Estimates, from a fitted model

For each compound: ML-estimated band gap [eV]; ML-estimated room-temperature thermal conductivity [W/(m K)]; ML-estimated polycrystalline bulk modulus [gigapascals]; ML-estimated characteristic Debye temperature [kelvin]
SrRu0.6Ir0.4O3 (Pnma) 0.47 2.77 180 359
Pb0.99Sn0.01F2 5.67 1.12 61 209
As2 Ga3 P1 (F-43m) 1.82 17.7 79 369
Mg10V8Ge2SeS25 1.14 1.62 72 380
Cl6 Cs1 Er1 K2 6.70 0.85 17 179
Al0.33PB0.67 2.05 60 130 745
Cu2 O3 Se1 2.48 1.70 48 265
Tm1.9Er0.1SO2 4.46 5.9 130 379
Ce1 Ga1 O3 2.53 4.44 180 484
Te0.2Si0.8O2 5.20 3.03 45 449
CsSc7S11 (Cmce) 1.82 2.29 61 354
Li2CdGeSe4 2.20 2.06 41 227
Fe2 I1 La2 O9 2.26 2.34 130 392
BaBeAgTe3 1.31 0.74 35 187
Cl7 Ga2 Rb1 5.81 0.78 11 157
Ge5H3Br3O2 2.58 1.82 15 176
Os1 S1 Se1 1.53 13.0 190 398
Ga0.8Cu1.2S2.65 1.39 3.46 58 290
As0.96Ir0.04 (Cmce) 0.63 3.92 50 273
Cl1 Hg1 Li1 Te1 2.56 0.56 25 136
Bi1 Co2 K1 O5 1.05 2.77 90 323
Ag6 O14 Rb1 Sb3 Sr3 2.39 1.25 90 301
Na2GeSe0.05S2.95 3.09 1.23 27 257
Bi1.8Y7.2S6O7.5 1.85 1.79 90 324